Machine-learning estimates, not calculations

Within ML-estimated DFT-HSE06, a C$_{Y}$-Zr$_{Y}$ pair in cubic yttria is found to have a complex binding energy (neutral pair from neutral constituents, energy cost of separating the pair) of 2.33 eV.
Te on S's site next to Zn on Mo's site in 2H-MoS2 in P63/mmc was studied in ML-estimated DFT-HSE06, where its complex binding energy (p-type limit, E$_F$ = E$_v$, energy cost of separating the pair) equals 0.7 eV.
Within surrogate DFT-HSE06, an As$_{N}$-Mo$_{Al}$ pair in aluminum nitride is found to have a complex binding energy (As$_{N}^{•}$ + Mo$_{Al}^{••}$ → (As$_{N}$-Mo$_{Al}$)$^{•••}$, energy cost of separating the pair) of 0.65 eV.
A K$_{Si}$-V$_{Si}$ pair in silicon was studied in ML-predicted DFT-HSE06, where its complex binding energy (K$_{Si}$′ + V$_{Si}^{×}$ → (K$_{Si}$-V$_{Si}$)′, energy cost of separating the pair) equals 4.48 eV.
A W$_{Zr}$-C$_{i}$ pair in monoclinic zirconium dioxide was studied in ML-predicted DFT-HSE06, where its complex binding energy (W$_{Zr}^{••}$ + C$_{i}^{••••}$ → (W$_{Zr}$-C$_{i}$)$^{••••••}$, energy cost of separating the pair) equals -1.18 eV.
Within estimated DFT-HSE06, C on Ti's site next to Hf on Ti's site in rutile TiO2 in P42/mnm is found to have a complex binding energy (neutral pair from neutral constituents, energy cost of separating the pair) of 0.12 eV.
An Ag$_{Al}$-Cr$_{i}$ pair in sapphire (aluminum oxide) was studied in ML-estimated DFT-HSE06, where its complex binding energy (Ag$_{Al}$′′ + Cr$_{i}^{•}$ → (Ag$_{Al}$-Cr$_{i}$)′, energy cost of separating the pair) equals 1.39 eV.
Li on Hf's site next to a vacancy of O in monoclinic HfO2 in P21/c was studied in ML-predicted DFT-HSE06, where its complex binding energy (neutral pair from neutral constituents, energy cost of separating the pair) equals 6.77 eV.